# A fitted model's guesses (not calculations)

[ML-hybrid DFT (HSE06)] Ba3Sr3Sb2As4 (space group P-62m): predicted bandgap = 0.62 eV
[ML-hybrid DFT (HSE06)] F5 Gd1 Rb2 (space group #15): predicted bandgap = 8.37 eV
[ML-hybrid DFT (HSE06)] K2 Np1 Pb1 Se4 (space group #10): predicted bandgap = 1.45 eV
[ML-hybrid DFT (HSE06)] Ba2 O1 S3 Ti1 (space group #71): predicted bandgap = 1.25 eV
[ML-GW (G0W0 from HSE06)] Ag2 Cd1 S1 Se3 Sn1 (space group #8): predicted bandgap = 1.04 eV
[ML-DD-RSH-CAM with spin-orbit coupling] Ag1 Ga3 S3 Te3 Zn1 (space group #122): predicted bandgap = 2.20 eV
[ML-hybrid DFT (HSE06)] Cs4 Ga3 In1 Se8 (space group #9): predicted bandgap = 2.97 eV
[an ML model of an optimally tuned hybrid] O9 Sc2 Y4 (space group #12): predicted bandgap = 6.22 eV